Estimates for ideal, clean interfaces

| formula | theory | remark | result |
|---|---|---|---|
| P4/nmm BaHBr(001) on Fm-3m SrTe(100) | ML-r²SCAN+rVV10 | - | work of interfacial separation 0.64 J/m² |
| P21 Te2O5(100) on Fddd RuAl2(001) | ML-r²SCAN+rVV10 | - | work of interfacial separation 3.17 J/m² |
| rhombohedral Ba3Nb2O8(0001) covered by bct indium(101) | ML-r²SCAN+rVV10 | this method failed a lab check: work of separation | work of interfacial separation 0.5 J/m² |
| 3C-Ag(111) covered by orthorhombic Pd2B(010) | ML-r²SCAN+rVV10 | - | work of interfacial separation 2.17 J/m² |
| P63/mcm Ti5Si3(10-10) on Pm-3m Ti3AlN(110) | ML-r²SCAN+rVV10 | - | work of interfacial separation 4.67 J/m² |
| cubic barium telluride (100) covered by orthorhombic tungsten diphosphide (010) | ML-r²SCAN+rVV10 | this method failed a lab check: work of separation | work of interfacial separation 0.61 J/m² |
| α-GaF3(01-12) covered by B35 CoSn(20-21) | ML-r²SCAN+rVV10 | this method failed a lab check: work of separation | work of interfacial separation 0.59 J/m² |
| cubic barium stannate (100) covered by hexagonal manganese bismuth (10-10) | ML-r²SCAN+rVV10 | this method failed a lab check: work of separation | work of interfacial separation 1.03 J/m² |
| Fm-3m Co2FeAl(111) on P-3m1 AgScSe2(10-10) | ML-r²SCAN+rVV10 | this method failed a lab check: work of separation | work of interfacial separation 2.26 J/m² |
| carbon(110) (diamond type)/titanium(0001) interface | ML-r²SCAN+rVV10 | this method failed its lab check | work of separation (WoS) 6.44 J/m² |
| orthorhombic cobalt monoboride (210) covered by cubic SrHg(100) | ML-r²SCAN+rVV10 | - | work of interfacial separation 2.67 J/m² |
| rhombohedral aluminum fluoride (01-12) covered by hexagonal zinc(10-10) | ML-r²SCAN+rVV10 | this method failed a lab check: work of separation | work of interfacial separation 0.36 J/m² |
| Cmcm LaRh(001) on C2/m NbTe2(20-1) | ML-r²SCAN+rVV10 | - | work of interfacial separation 1.44 J/m² |
| hexagonal gallium nitride (10-10) covered by B2 NdHg(110) | ML-r²SCAN+rVV10 | this method failed a lab check: work of separation | work of interfacial separation 2.4 J/m² |
| cubic rubidium selenide (111) covered by hexagonal titanium(0001) | ML-r²SCAN+rVV10 | this method failed a lab check: work of separation | work of interfacial separation 0.71 J/m² |
| P-6m2 TaN(10-11) on P63/mmc Nb4AlC3(0001) | ML-r²SCAN+rVV10 | - | work of interfacial separation 4.64 J/m² |